formula & method & remark & W_sep [J/m²] \\
\hline
AgMg(110) in contact with Ti-terminated PbTiO3(100) & ML-r²SCAN+rVV10 & this method failed a lab check & 1.27 \\
Bi(0001) in contact with NaF(001) & ML-r²SCAN+rVV10 & this method failed a lab check & 0.19 \\
Li(110) in contact with Ti-terminated Ti2SnC(0001) & ML-r²SCAN+rVV10 & this method failed a lab check & 2.16 \\
CuAu(101) in contact with Al-terminated LiAlO2(101) & ML-r²SCAN+rVV10 & this method failed a lab check & 1.16 \\
K(110) in contact with SrVO3(110) & ML-r²SCAN+rVV10 & this method failed a lab check & 0.87 \\
Ca(111) in contact with α-cristobalite-type SiO2(101) & ML-r²SCAN+rVV10 & this method failed a lab check & 0.45 \\
Sc(0001) in contact with YB6(111) & ML-r²SCAN+rVV10 & this method failed a lab check & 3.13 \\
Be(0001) in contact with YTaO4(010) & ML-r²SCAN+rVV10 & this method failed a lab check & 0.60 \\
V(110) in contact with V-terminated VB2(0001) & ML-r²SCAN+rVV10 & this method failed a lab check & 5.68 \\
Al(001) in contact with Li2O(110) & ML-r²SCAN+rVV10 & this method failed a lab check & 1.15 \\
TiAl(101) in contact with ZrSiO4(101) & ML-r²SCAN+rVV10 & this method failed a lab check & 1.59 \\
Rh(111) in contact with PtSi(111) & ML-r²SCAN+rVV10 & this method failed a lab check & 3.92 \\
AgMg(110) in contact with CaMoO4(001) & ML-r²SCAN+rVV10 & this method failed a lab check & 0.76 \\
CuPd(110) in contact with CoSi(001) & ML-r²SCAN+rVV10 & this method failed a lab check & 3.55 \\
Cr(110) in contact with YVO4(110) & ML-r²SCAN+rVV10 & this method failed a lab check & 1.78 \\
Pt(111) in contact with Nb2C(01−12) & ML-r²SCAN+rVV10 & this method failed a lab check & 4.60 \\
Ir(111) in contact with Sr-terminated SrVO3(001) & ML-r²SCAN+rVV10 & this method failed a lab check & 1.31 \\
Pb(111) in contact with Al-terminated Ta2AlC(0001) & ML-r²SCAN+rVV10 & this method failed a lab check & 1.56 \\
Li(110) in contact with MgF2(110) & ML-r²SCAN+rVV10 & this method failed a lab check & 0.72 \\
Tl(0001) in contact with RuO2(110) & ML-r²SCAN+rVV10 & this method failed a lab check & 1.50 \\
TiN(001) on B-ended ScB2(0001) (aluminium diboride structure) & ML-r²SCAN+rVV10 & this method failed a lab check & 3.28 \\
Hf(0001) on CaCO3(10−14) (calcite structure) & ML-r²SCAN+rVV10 & this method failed a lab check & 1.23 \\
Ir(111) in contact with LaAlO3(10−10) & ML-r²SCAN+rVV10 & this method failed a lab check & 1.10 \\
Ni(001) on Ti-ended TiB2(0001) (aluminium diboride structure) & ML-r²SCAN+rVV10 & this method failed a lab check & 5.72 \\
Ni(111) on Mo2C(111) (ζ-Fe2N structure) & ML-r²SCAN+rVV10 & this method failed a lab check & 3.81 \\
V(110) on C(110) (diamond structure) & ML-r²SCAN+rVV10 & this method failed a lab check & 6.10 \\
Os(0001) in contact with AlN(10−10) & ML-r²SCAN+rVV10 & this method failed a lab check & 2.70 \\
Pd(001) on NbN(110) (rock salt structure) & ML-r²SCAN+rVV10 & this method failed a lab check & 3.69 \\
Pd(111) in contact with BeAl2O4(100) & ML-r²SCAN+rVV10 & this method failed a lab check & 1.63 \\
AgMg(110) on MoN(10−11) (δ-MoN structure) & ML-r²SCAN+rVV10 & this method failed a lab check & 2.29 \\
RuAl(110) in contact with rutile-type GeO2(101) & ML-r²SCAN+rVV10 & this method failed a lab check & 2.19 \\
CuZn(110) in contact with BeO(11−20) & ML-r²SCAN+rVV10 & this method failed a lab check & 0.50 \\